crystal; space group; system; theory; remark; result
Ag3Tm3Sb4; I-43d; Te on the Sb site; ML-HSE; "further charges may be stable; 4f levels left out"; transition level above valence band (+1/0) 0.9 eV
ThCaN2; R-3m; -; ML-HSE06 with spin-orbit coupling where it matters, averaged at 300 K, over all directions; -; mean hole mass in HSE06 1.1 mₑ
amorphous SiTiLaON (31.8 at.% Si, 2.2 at.% Ti, 2.2 at.% La, 49.2 at.% O and 14.7 at.% N); -; -; ML-r²SCAN; a learned potential made the glass; formation energy -2.5 eV/atom
MgBa14Na7N6; R-3c; -; ML-r²SCAN+rVV10; -; estimated band gap 0.0 eV